Surrogate-model predictions

Within surrogate HSE06, a complex of substitutional As on the Hf site and a single P atom replacing O at nearest-neighbour separation in monoclinic HfO2 (remark: shallow levels aren't counted) is found to have a ε(0/-2) − E_V of 3.89 eV. Zn on C moving with a neighbouring V_C in charge state +2 in 4H-SiC was studied in ML-estimated r2SCAN, where its activation energy for migration equals 3.7 eV.